Machine-learning estimates, not calculations

Crystal	System	Theory	Binding energy (positive if they attract) (C_Hf(-4) + F_i(-1) → C_Hf–F_i(-5)) [eV]
monoclinic hafnium(IV) oxide	C-F pair (C$_{\mathrm{Hf}}$–F$_{\mathrm{i}}$)	estimated hybrid DFT (HSE06)	-0.16